compound, space group, theory, CBM effective mass [mₑ]
TlMg2O3, C2/m, ML-r2SCAN meta-GGA, 0.5
Fr2PoBr6, Fm-3m, ML-r²SCAN+rVV10, 0.5
Sc4S4Br3F, R-3m, ML-r²SCAN+rVV10, 1.3
C30H35N3O4, C2/c, ML-r²SCAN+rVV10, 9
K3TmSi2O7, P6_3/mcm, ML-r2SCAN meta-GGA, 0.6
MgAu2Br8, I-4, ML-r2SCAN meta-GGA, 1.9
Ba2CeO4, Pbam, ML-r2SCAN meta-GGA, 32
Tl2MgUSe4, P2/m, ML-r²SCAN+rVV10, 2.6
Zn6MnNiO8, P4/mmm, ML-r²SCAN+U, 0.25
K2Li2PuS4, C2/m, ML-r2SCAN meta-GGA, 11
ThICl3, C2/m, ML-r²SCAN+rVV10, 8
Ba2SnS2Se2, C2/m, ML-r2SCAN meta-GGA, 0.6
Sr2Al3Ta(PO4)6, R3, ML-r²SCAN+U, 17
KCr(TeO3)2, R3, ML-r2SCAN meta-GGA, 1.9
CaMgOS, Pca2_1, ML-r2SCAN meta-GGA, 0.4
Bi4Te5O, Cm, ML-r²SCAN+rVV10, 0.26
C24H28B2SrN16O2, P-1, ML-r²SCAN+rVV10, 8
Cu10Zn2Sb4S13, I-42m, ML-r2SCAN meta-GGA, 0.8
TeS2 (tellurium disulfide), P2_12_12_1, ML-r2SCAN meta-GGA, 0.9
Sb2SiS6, P2/c, ML-r²SCAN+rVV10, 0.8
TlGe2NbS4, Ama2, ML-r2SCAN meta-GGA, 0.7
Li8AsCl5, P-42m, ML-r²SCAN+rVV10, 0.5
MgZnTi4O10, R3m, ML-r²SCAN+U, 3
La3TiVO7, I4mm, ML-r²SCAN+U, 1.4
Ba4LaSbSeS3, P-1, ML-r²SCAN+rVV10, 0.5
FrCs3Sr4Br12, Imm2, "ML-r²SCAN, without spin-orbit coupling, over all directions", 0.4
Cs3RbTe2, C2/c, ML-r²SCAN+rVV10, 0.3
Tl2MgBr4, Imm2, ML-r²SCAN+rVV10, 0.6
Mn13H8Cl4O2, P-1, ML-r²SCAN+rVV10, 2.3
Pb3GeI8, R-3m, ML-r²SCAN+rVV10, 0.4
La2SrMnO6, R-3, ML-r²SCAN+U, 2.6
Cs2RbGe3F15, Pnnm, ML-r2SCAN meta-GGA, 0.7